# Predictions of a model fitted to DFT for real and hypothetical materials (not first-principles results)

With ML-r²SCAN+rVV10, we obtain for a NiTe2 contact to single-layer GaSe an unrelaxed work of separation W_sep of 0.26 J m-2.

With ML-r²SCAN+rVV10, we obtain for a ZrSiSe contact to single-layer MoTe2 an unrelaxed work of separation W_sep of 0.31 J m-2.